Estimated by a model fitted to DFT

We ran ML-estimated HSE06 on Na on Ga's site next to interstitial Be in wurtzite GaN in P63mc and found that its energy gain upon Na_Ga(-1) + Be_i(+2) → Na_Ga–Be_i(+1) is 2.38 eV.

When a silver-for-silicon substitution paired with vanadium at an interstitial site in 4H-SiC is calculated with ML-HSE, the pair binding energy for Fermi energy at mid-gap (positive if bound) is 3.27 eV.

When the Li_i-Si_i complex in alpha-quartz SiO2 is calculated with ML-predicted HSE06, the energy lowering upon pairing, Li_i(+1) + Si_i(+2) → Li_i–Si_i(+3) is -1.76 eV.

We ran ML-predicted HSE06 on the V_O-K_i complex in α-Al2O3 and found that its pair binding energy for a Fermi level at the valence band's top is -0.25 eV.